Output of a DFT surrogate for real and hypothetical materials (not first-principles results).

At the ML-r2SCAN meta-GGA level, amorphous Co₅₅Al₁₈Si₂₇ alloy (at.%) (remark: a learned potential made the glass; the modulus is about 15% above a fully relaxed glass's) shows a Young's modulus of 185 GPa.
According to ML-r2SCAN+rVV10, the zirconium silicon telluride–monolayer bismuth oxyiodide interface has a work per unit area to rigidly separate the interface of 0.22 J m-2.
According to ML-r2SCAN meta-GGA, LaNdCo₃ (021) (space group Cmc2₁) has a work function φ of 2.55 eV.
According to ML-r2SCAN+rVV10, NaScI₄ (space group Pbcn) has a shear modulus μ of 7.7 GPa.
At the ML-r2SCAN+rVV10 level, GaAsSe (space group Pnna) shows a mh* of 0.88 m_e.
At the ML-r2SCAN with HSE06 band edges level, a Pt dopant on a B site in Sr₇Zr(BO₃)₆ (space group R3̄) (remark: further charges may be stable) shows a (0/-) level relative to the valence band maximum of 2.95 eV.
According to ML-r2SCAN meta-GGA, a neutral vacancy on the N sublattice in ZrTiN (space group Cmmm) (N-rich) has a formation enthalpy of 4.38 eV.
At the ML-r2SCAN meta-GGA level, the (10-1) surface of Bi4O5Cl2 (space group P21) shows a surface energy γ of 0.33 J m-2.
At the ML-DD-RSH-CAM level, a vacancy on the As sublattice in arsenic(III) telluride (As₂Te₃) (space group Ia3̄) (remark: further charges may be stable) shows a (+/0) level relative to the valence band maximum of 0.25 eV.
According to ML-r2SCAN meta-GGA, K₂SrTa₂O₇ (space group I4/mmm) has an estimated energy gap of 2.61 eV.
At the ML-r2SCAN+U level, MnZrO₃ (space group Pnma) shows a shear modulus μ of 86 GPa.
According to ML-HSE06 hybrid DFT, KGe2N2H11 (space group P21/c) has an estimated energy gap of 4.00 eV.
According to ML-r2SCAN meta-GGA, Pd5Ga6 (space group Immm) has a shear modulus μ of 41.1 GPa.
At the ML-HSE06, on the structure from r2SCAN+rVV10 level, Y3In2MoSe6O3 (space group P2) shows an ε∞ of 7.12.
According to ML-r2SCAN meta-GGA, Zn₃Sc on amorphous silica (remark: a learned potential made the glass; this method failed a lab check) has an effective work function (EWF) of 3.69 eV.
At the ML-r2SCAN with HSE06 band edges level, MoRh3 on GaP(001) (remark: this method failed a lab check) shows an Ec − EF at the interface of 1.22 eV.